Machine-learning estimates (not calculations)

| formula | space group | theory | Eg (r2SCAN+SOC) [eV] |
|---|---|---|---|
| Au₂CuRhCl₆ | Fm3̄m | ML-r²SCAN + spin-orbit coupling | 0.51 |
| MgGe₂O₅ | Cmcm | ML-r²SCAN + spin-orbit coupling | 3.38 |
| ordered SnTe₀.₂₅Se₀.₇₅ | Pm | ML-r²SCAN + spin-orbit coupling | 0.45 |
| C₈H₁₀N₄O₂ | P1̄ | ML-r²SCAN + spin-orbit coupling | 2.54 |
| Cs2TeCl4 | P4/mmm | ML-r²SCAN + spin-orbit coupling | 2.22 |
| Cr6Te3Mo2WO32 | P-1 | ML-r²SCAN + spin-orbit coupling | 1.15 |
| Ga₄SrS₇ | Pc | ML-r²SCAN + spin-orbit coupling | 3.02 |
| KNa₂BO₃ | Pnma | ML-r²SCAN + spin-orbit coupling | 3.55 |
| SrSn₂Te₃ | Pmc2₁ | ML-r²SCAN + spin-orbit coupling | 0.57 |
| CdAsO₄ | C2/m | ML-r²SCAN + spin-orbit coupling | 1.77 |
| Be₃TaN₃ | P1 | ML-r²SCAN + spin-orbit coupling | 0.83 |
| NaBa₄Sb₃O₁₂ | Im3̄m | ML-r²SCAN + spin-orbit coupling | 2.63 |
| cubic double perovskite Cs₂BiCuBr₆ | - | ML-r²SCAN + spin-orbit coupling | 0.47 |
| Ba₃NAs | P2₁/c | ML-r²SCAN + spin-orbit coupling | 0.94 |
| In2SiTe4 | I-4 | ML-r²SCAN + spin-orbit coupling | 0.74 |
| CsKTl₂Br₈ | I4̄ | ML-r²SCAN + spin-orbit coupling | 2.18 |
| CaYInS₃ | P2₁/m | ML-r²SCAN + spin-orbit coupling | 1.44 |
| Fr₂KScBr₆ | Fm3̄m | ML-r²SCAN + spin-orbit coupling | 3.71 |
| Al2ZnP2Pd | P212121 | ML-r²SCAN + spin-orbit coupling | 0.44 |
| Na₆MgS₄ | P6₃mc | ML-r²SCAN + spin-orbit coupling | 3.07 |
| Rb3Sc3MoO9 | C2/m | ML-r²SCAN + spin-orbit coupling | 2.79 |
| Po₅Te₁₅As₁₄ | Pbcn | ML-r²SCAN + spin-orbit coupling | 0.33 |
| UICl₃ | C2/m | ML-r²SCAN + spin-orbit coupling | 0.73 |
| C₆H₉As₃S | P1̄ | ML-r²SCAN + spin-orbit coupling | 2.32 |